Estimated by a model fitted to DFT

Formula  Theory  Work of separation [J/m²]
P-62m Pd2Ge(10-10) on Pm-3m TiRu(100)  surrogate r2SCAN+rVV10  4.2
cubic YbHg(100)/cubic ZrB12(100) interface  surrogate r2SCAN+rVV10  3